Task: estimate the ML-r2SCAN+rVV10 result for monolayer h-BN on TaS2.
Answer: energy per unit area to separate the interface into unrelaxed slabs 0.28 J/m²

Task: estimate the ML-r2SCAN+rVV10 result for monolayer PtTe2 on VTe2.
Answer: energy per unit area to separate the interface into unrelaxed slabs 0.30 J/m²

Q: What does ML-r2SCAN+rVV10 give for Cu (110)/single-layer MoS$_{2}$?
A: The energy per unit area to separate the interface into unrelaxed slabs is 1.13 J/m².

Task: estimate the ML-r2SCAN+rVV10 result for Fe (100)/single-layer WSi$_{2}$N$_{4}$.
Answer: energy per unit area to separate the interface into unrelaxed slabs 0.44 J/m²